CsP2Si3(001) slab in Fdd2, from the bulk band edges by ML-HSE06 -> VBM depth below vacuum 2.25 eV
lithium tetrabromogallate(001) slab in P21/c, from the bulk band edges by ML-r2SCAN+rVV10 -> VBM depth below vacuum 7.52 eV
Be2Te3Zn(021) slab in C2, from the bulk band edges by ML-HSE06 -> VBM depth below vacuum 5.64 eV
magnesium telluride(110) slab in P42/mnm, from the bulk band edges by ML-r2SCAN -> VBM depth below vacuum 6.14 eV
C2CaO6Sr(100) slab in C2/c, from the bulk band edges by ML-r2SCAN -> VBM depth below vacuum 6.75 eV
O17ReSr10Tl2Zn4(010) slab in P-1, from the bulk band edges by ML-r2SCAN -> VBM depth below vacuum 2.33 eV
H4NaO8SV(101) slab in P21, from the bulk band edges by ML-HSE06 -> VBM depth below vacuum 8.75 eV
S6SrV2(010) slab in Pnma, from the bulk band edges by ML-HSE06 -> VBM depth below vacuum 6.04 eV
GaN3Sc2(10-10) slab in P63mc, from the bulk band edges by ML-r2SCAN -> VBM depth below vacuum 4.22 eV
Ba2SiSe4 in Pnma, (100) surface, from the bulk band edges by ML-r2SCAN+rVV10 -> VBM depth below vacuum 4.84 eV
AsBa2NbO6(331) slab in Fm-3m, from the bulk band edges by ML-r2SCAN+U -> VBM depth below vacuum 4.85 eV
LaSb7O19 in P-6c2, (0001) surface, from the bulk band edges by ML-r2SCAN -> VBM depth below vacuum 7.40 eV
6H-Ba3InO9Ru2(0001) slab, from the bulk band edges by ML-r2SCAN -> VBM depth below vacuum 4.46 eV
Ag3CuMo2Te8(100) slab in P-1, from the bulk band edges by ML-HSE06 -> VBM depth below vacuum 5.09 eV
Sr2CaMoO6 in P21/c, (10-1) surface, from the bulk band edges by ML-HSE06 -> VBM depth below vacuum 7.05 eV
nickelous fluoride(101) slab in P42/mnm, from the bulk band edges by ML-r2SCAN+U -> VBM depth below vacuum 8.18 eV
MoN3Y(001) slab in C2/c, from the bulk band edges by ML-r2SCAN -> VBM depth below vacuum 6.36 eV
B6Ge2O16Sr3(10-1) slab in P-1, from the bulk band edges by ML-r2SCAN -> VBM depth below vacuum 6.77 eV
O9Ta2Zn4(21-1) slab in C2/c, from the bulk band edges by ML-HSE06 -> VBM depth below vacuum 8.04 eV
MgTe3H14C8N2O18 in P-1, (30-2) surface, from the bulk band edges by ML-r2SCAN+rVV10 -> VBM depth below vacuum 6.80 eV
zinc molybdenum oxide(001) slab in P21/c, from the bulk band edges by ML-r2SCAN -> VBM depth below vacuum 8.27 eV
scandium orthoaluminate(110) slab in C2/c, from the bulk band edges by ML-HSE06 -> VBM depth below vacuum 7.90 eV
HgF2 in Pbca, (100) surface, from the bulk band edges by ML-HSE06 -> VBM depth below vacuum 8.91 eV
Ca3P4Sn2(010) slab in P21/c, from the bulk band edges by ML-HSE06 -> VBM depth below vacuum 4.55 eV
Ca2Ga2GeO7(001) slab in P21, from the bulk band edges by ML-r2SCAN -> VBM depth below vacuum 6.69 eV
Cu11LiO16P4(10-1) slab in Cm, from the bulk band edges by ML-r2SCAN+U -> VBM depth below vacuum 5.06 eV
CoNiO6Te2(210) slab in C2, from the bulk band edges by ML-r2SCAN -> VBM depth below vacuum 5.85 eV
trizinc diborate(011) slab in Pnnm, from the bulk band edges by ML-r2SCAN+U -> VBM depth below vacuum 6.62 eV
holmium orthoniobate(001) slab in P2/c, from the bulk band edges by ML-HSE06 (remark: 4f levels left out) -> VBM depth below vacuum 8.52 eV
InS6Sb3(12-1) slab in P21/m, from the bulk band edges by ML-HSE06 -> VBM depth below vacuum 5.98 eV
BiGaO6Se(0001) slab in P312, from the bulk band edges by ML-HSE06 -> VBM depth below vacuum 5.54 eV
platinous bromide(100) slab in P21/c, from the bulk band edges by ML-HSE06 -> VBM depth below vacuum 6.54 eV